Crystal	Symmetry	Theory	Result
monoclinic Ag2PdLa8	C2/m	ML-r²SCAN	width of hyperbolic range 0.000 eV
Nb3Pt(100) (Pm-3n)/SrF2(110) (Fm-3m) junction	-	ML-r2SCAN+rVV10	shortest distance across 2.17 Å